Estimated by a model fitted to DFT

When the Y_Hf–Mn_Hf pair in monoclinic hafnium oxide [P21/c, no. 14] is calculated with surrogate DFT-HSE06 (remark: shallow levels aren't counted), the (−3/−4) defect level above the top of the valence band is 5.36 eV. We ran estimated DFT-HSE06 on the Ni_i–Cu_Ga pair in zinc-blende gallium arsenide and found that its binding energy E_b for Cu_Ga (q = -1) + Ni_i (q = +1) ⇌ (Cu_Ga–Ni_i) (q = 0) (positive = bound) is 1.19 eV.